| Compound | Symmetry | System | Functional | Remark | Result |
|---|---|---|---|---|---|
| amorphous SiO2/HfO2 stack with an oxide layer whose cations are 50% tungsten and 50% lanthanum | - | - | ML-r2SCAN | a learned potential made the glass; this method failed a lab check; the HfO2 is largely crystalline | threshold shift -0.41 V |
| crystalline Mo3ZrN4 on amorphous Al2O3 | - | - | ML-r2SCAN | a learned potential made the glass | unrelaxed work of separation 1.6 J/m² |
| Nb3Al3C | Fd-3m | C migration by the interstitial mechanism, path: the easiest | ML-r²SCAN on a learned potential's paths | - | migration barrier 1.3 eV |
| GeMgLaOxNy glass (Ge:Mg:La = 68:25:7, O:N = 80:20) | - | - | ML-HSE06 | a learned potential made the glass | predicted gap with tail states 3.8 eV |
| strontium titanium nitride (SrTiN2) | P4/nmm | Y atom occupying a Sr lattice site (Y_Sr) | ML-HSE06 | further charges may be stable | transition level above valence band (+1/0) 2.0 eV |
| MgAl2Se4(0001) [R-3m] covered by LiGa(110) [Fd-3m] | - | - | ML-r²SCAN+rVV10 with HSE06 band edges | this method failed a lab check | electron barrier 0.3 eV |
| intermetallic CuNi5 | P6/mmm | Ni/Cu site exchange, charge: 0 | ML-r2SCAN | - | energy to exchange two nearby atoms 0.0 eV |
| ScPd3(100) [Pm-3m]/AlGaN2(010) [Pmc21] [wurtzite (10-10)] junction | - | - | ML-r²SCAN+rVV10 | this method failed a lab check | work of separation 2.7 J/m² |
| magnesium cadmium oxide (MgCd2O3) | R3m | (11-20)-oriented surface | ML-r2SCAN | - | ionization potential 5.7 eV |
| SiGeTaOxNy glass (Si:Ge:Ta = 59:36:5, O:N = 86:14) | - | - | ML-r2SCAN | a learned potential made the glass | predicted gap with tail states 3.2 eV |
| Li3PO4(110) with a Sc(0001) overlayer | - | - | ML-r²SCAN+rVV10 | this method failed a lab check | work of separation 0.9 J/m² |
| NiZr on an amorphous Al2O3 substrate | - | - | ML-r2SCAN | a learned potential made the glass | unrelaxed work of separation 3.0 J/m² |